glassy tantalum silicon niobium oxide (Si/(Ta+Si+Nb) = 0.25, Nb/(Ta+Si+Nb) = 0.16) by ML-r²SCAN with HSE06's shift (remark: a learned potential made the glass; this method failed a lab check) → predicted Tauc gap 4.59 eV
glassy strontium titanium tantalum oxide (Ti/(Sr+Ti+Ta) = 0.44, Ta/(Sr+Ti+Ta) = 0.08) by ML-r²SCAN with HSE06's shift (remark: a learned potential made the glass; this method failed a lab check) → predicted Tauc gap 4.67 eV
glassy gallium hafnium oxide (Hf/(Ga+Hf) = 0.48) by ML-r²SCAN with HSE06's shift (remark: a learned potential made the glass; this method failed a lab check) → predicted Tauc gap 4.76 eV
glassy zinc tin indium tungsten oxide (Sn/(Zn+Sn+In+W) = 0.21, In/(Zn+Sn+In+W) = 0.2, W/(Zn+Sn+In+W) = 0.06) by ML-r²SCAN with HSE06's shift (remark: a learned potential made the glass; this method failed a lab check) → predicted Tauc gap 2.59 eV
amorphous Ti7S36Al42Se15 by ML-r²SCAN with HSE06's shift (remark: a learned potential made the glass; this method failed a lab check) → predicted Tauc gap 2.27 eV
glassy BSrLaON (39.3 at.% B, 4.2 at.% Sr, 2.8 at.% La, 26.9 at.% O and 26.9 at.% N) by ML-r²SCAN with HSE06's shift (remark: a learned potential made the glass; this method failed a lab check) → predicted Tauc gap 4.80 eV
amorphous Ti81Si14La5 oxide by ML-r²SCAN with HSE06's shift (remark: a learned potential made the glass; this method failed a lab check) → predicted Tauc gap 4.12 eV
glassy Si-Sn-O (cation ratio Si:Sn = 52:48) by ML-r²SCAN with HSE06's shift (remark: a learned potential made the glass; this method failed a lab check) → predicted Tauc gap 3.60 eV
glassy zinc gallium tungsten oxide (Ga/(Zn+Ga+W) = 0.21, W/(Zn+Ga+W) = 0.15) by ML-r²SCAN with HSE06's shift (remark: a learned potential made the glass; this method failed a lab check) → predicted Tauc gap 3.52 eV
glassy AlLaON (31.1 at.% Al, 10.9 at.% La, 48.2 at.% O and 9.9 at.% N) by ML-r²SCAN with HSE06's shift (remark: a learned potential made the glass; this method failed a lab check) → predicted Tauc gap 4.78 eV
glassy hafnium silicon lanthanum oxide (Si/(Hf+Si+La) = 0.32, La/(Hf+Si+La) = 0.28) by ML-r²SCAN with HSE06's shift (remark: a learned potential made the glass; this method failed a lab check) → predicted Tauc gap 5.90 eV
amorphous La oxynitride with 17% N by ML-r²SCAN with HSE06's shift (remark: a learned potential made the glass; this method failed a lab check) → predicted Tauc gap 3.04 eV
glassy titanium yttrium tantalum oxide (Y/(Ti+Y+Ta) = 0.22, Ta/(Ti+Y+Ta) = 0.13) by ML-r²SCAN with HSE06's shift (remark: a learned potential made the glass; this method failed a lab check) → predicted Tauc gap 4.20 eV
amorphous W51La38Al11 oxide by ML-r²SCAN with HSE06's shift (remark: a learned potential made the glass; this method failed a lab check) → predicted Tauc gap 4.45 eV
glassy aluminum hafnium silicon phosphorus oxide (Hf/(Al+Hf+Si+P) = 0.18, Si/(Al+Hf+Si+P) = 0.09, P/(Al+Hf+Si+P) = 0.03) by ML-r²SCAN with HSE06's shift (remark: a learned potential made the glass; this method failed a lab check) → predicted Tauc gap 6.04 eV
glassy Hf-Si-O (cation ratio Hf:Si = 71:29) by ML-r²SCAN with HSE06's shift (remark: a learned potential made the glass; this method failed a lab check) → predicted Tauc gap 5.73 eV
amorphous La85As15 oxynitride with 34% N by ML-r²SCAN with HSE06's shift (remark: a learned potential made the glass; this method failed a lab check) → predicted Tauc gap 3.02 eV
glassy gallium hafnium indium oxide (Hf/(Ga+Hf+In) = 0.2, In/(Ga+Hf+In) = 0.13) by ML-r²SCAN with HSE06's shift (remark: a learned potential made the glass; this method failed a lab check) → predicted Tauc gap 3.65 eV
glassy Si-In-Se (41 at.% In and 17 at.% Se, balance Si) by ML-r²SCAN with HSE06's shift (remark: a learned potential made the glass; this method failed a lab check) → predicted Tauc gap 0.67 eV
amorphous Nb41Hf41Si18 oxide by ML-r²SCAN with HSE06's shift (remark: a learned potential made the glass; this method failed a lab check) → predicted Tauc gap 4.41 eV
glassy HfAlSiON (23.3 at.% Hf, 8.3 at.% Al, 6 at.% Si, 45.6 at.% O and 16.9 at.% N) by ML-r²SCAN with HSE06's shift (remark: a learned potential made the glass; this method failed a lab check) → predicted Tauc gap 4.08 eV
amorphous Si42Ni38B12Mg8 oxide by ML-r²SCAN with HSE06's shift (remark: a learned potential made the glass; this method failed a lab check) → predicted Tauc gap 5.04 eV
glassy phosphorus hafnium yttrium silicon oxide (Hf/(P+Hf+Y+Si) = 0.28, Y/(P+Hf+Y+Si) = 0.18, Si/(P+Hf+Y+Si) = 0.12) by ML-r²SCAN with HSE06's shift (remark: a learned potential made the glass; this method failed a lab check) → predicted Tauc gap 6.40 eV
glassy aluminum boron silicon oxide (B/(Al+B+Si) = 0.27, Si/(Al+B+Si) = 0.27) by ML-r²SCAN with HSE06's shift (remark: a learned potential made the glass; this method failed a lab check) → predicted Tauc gap 6.61 eV
amorphous Ge58Ca18Fe14Sr10 oxide by ML-r²SCAN with HSE06's shift (remark: a learned potential made the glass; this method failed a lab check) → predicted Tauc gap 4.36 eV
glassy silicon calcium lanthanum oxide (Ca/(Si+Ca+La) = 0.44, La/(Si+Ca+La) = 0.07) by ML-r²SCAN with HSE06's shift (remark: a learned potential made the glass; this method failed a lab check) → predicted Tauc gap 6.38 eV
glassy titanium lead oxide (Ti₀.₈₂Pb₀.₁₈O₁.₈₂) by ML-r²SCAN with HSE06's shift (remark: a learned potential made the glass; this method failed a lab check) → predicted Tauc gap 3.74 eV
amorphous Sb13Ga9Se78 by ML-r²SCAN with HSE06's shift (remark: a learned potential made the glass; this method failed a lab check) → predicted Tauc gap 1.25 eV
glassy tin gallium silicon hafnium oxide (Ga/(Sn+Ga+Si+Hf) = 0.17, Si/(Sn+Ga+Si+Hf) = 0.05, Hf/(Sn+Ga+Si+Hf) = 0.04) by ML-r²SCAN with HSE06's shift (remark: a learned potential made the glass; this method failed a lab check) → predicted Tauc gap 2.51 eV
glassy Si-Ge-Se-Te (37 at.% Ge, 13 at.% Se and 12 at.% Te, balance Si) by ML-r²SCAN with HSE06's shift (remark: a learned potential made the glass; this method failed a lab check) → predicted Tauc gap 0.75 eV
amorphous Ni87Bi6Zr4Si3 oxide by ML-r²SCAN with HSE06's shift (remark: a learned potential made the glass; this method failed a lab check) → predicted Tauc gap 3.81 eV
glassy Nb-S-As (27 at.% S and 15 at.% As, balance Nb) by ML-r²SCAN with HSE06's shift (remark: a learned potential made the glass; this method failed a lab check) → predicted Tauc gap 2.70 eV